Estimates for ideal, clean interfaces

tetragonal Ti₅Se₄(100) on tetragonal Sr₄P₂O(001)
functional: ML-predicted r²SCAN+rVV10
remark: this method failed a lab check: work of separation
work of separation (WoS): 0.6 J/m^2

F-43m AlSb(111)B on R3m MoS2(0001)
functional: ML-predicted r²SCAN+rVV10
work of separation (WoS): 0.27 J/m^2

Fm-3m YP(100) on I4/mmm In(110)
functional: ML-predicted r²SCAN+rVV10
work of separation (WoS): 0.81 J/m^2

Pm-3m FeNi3(100) on Im-3m V(100)
functional: ML-predicted r²SCAN+rVV10
work of separation (WoS): 4.96 J/m^2

orthorhombic PtGe(001) on monoclinic NbTe₂(101̄)
functional: ML-predicted r²SCAN+rVV10
work of separation (WoS): 0.5 J/m^2

orthorhombic Cu₃Al(100) on cubic YMg(100)
functional: ML-predicted r²SCAN+rVV10
work of separation (WoS): 2.49 J/m^2

P42/n Hf3Ge(100) on Cmcm Pd3S(001)
functional: ML-predicted r²SCAN+rVV10
work of separation (WoS): 4.32 J/m^2

orthorhombic ZrGe(010) on orthorhombic Ag₂BaSnS₄(010)
functional: ML-predicted r²SCAN+rVV10
remark: this method failed a lab check: work of separation
work of separation (WoS): 1.49 J/m^2

cubic PrCd(100) on tetragonal ThCl₄(001)
functional: ML-predicted r²SCAN+rVV10
remark: this method failed a lab check: work of separation
work of separation (WoS): 1.23 J/m^2

Pm-3m LuMg(100) on P-3m1 TiTe2(0001)
functional: ML-predicted r²SCAN+rVV10
work of separation (WoS): 1.92 J/m^2

cubic PrHg(100) on tetragonal Cr₅B₃(001)
functional: ML-predicted r²SCAN+rVV10
work of separation (WoS): 4 J/m^2

cubic TmMg(100) on hexagonal Hf₅Si₃(101̄0)
functional: ML-predicted r²SCAN+rVV10
work of separation (WoS): 3.05 J/m^2

tetragonal ZrSiO₄(100) on cubic MnO(100)
functional: ML-predicted r²SCAN+rVV10
work of separation (WoS): 1.07 J/m^2

cubic Cu₁₅Si₄(110) on cubic V₃Si(110)
functional: ML-predicted r²SCAN+rVV10
work of separation (WoS): 4.7 J/m^2

tetragonal MnPt(001) on orthorhombic RuB₂(110)
functional: ML-predicted r²SCAN+rVV10
work of separation (WoS): 3.81 J/m^2

AgMg(110)/B-type pentoxide-structured Nb₂O₅(100)
functional: ML-predicted r²SCAN+rVV10
remark: this method failed a lab check: a work of adhesion's change between two substrates
interfacial cleavage energy: 1.35 J/m^2

orthorhombic InOF(101) on orthorhombic LaYO₃(001)
functional: ML-predicted r²SCAN+rVV10
work of separation (WoS): 2.03 J/m^2

cubic TmN(100) on orthorhombic FeP₂(010)
functional: ML-predicted r²SCAN+rVV10
work of separation (WoS): 1.31 J/m^2

orthorhombic YGe(001) on cubic LiTl(110)
functional: ML-predicted r²SCAN+rVV10
work of separation (WoS): 1.34 J/m^2

cubic ThTe(110) on trigonal Nd₂O₂Se(011̄1)
functional: ML-predicted r²SCAN+rVV10
remark: this method failed a lab check: work of separation
work of separation (WoS): 1.2 J/m^2

hexagonal NbAu₂(101̄1) on cubic Al(110)
functional: ML-predicted r²SCAN+rVV10
work of separation (WoS): 2.88 J/m^2

tetragonal Y₂BiO₂(103) on cubic RbI(100)
functional: ML-predicted r²SCAN+rVV10
remark: this method failed a lab check: work of separation
work of separation (WoS): 0.3 J/m^2

hexagonal Pt₂Ge(101̄0) on orthorhombic Na₂S₅(011)
functional: ML-predicted r²SCAN+rVV10
remark: this method failed a lab check: work of separation
work of separation (WoS): 1.04 J/m^2

cubic TaIr₃(100) on cubic Ni(111)
functional: ML-predicted r²SCAN+rVV10
work of separation (WoS): 5.47 J/m^2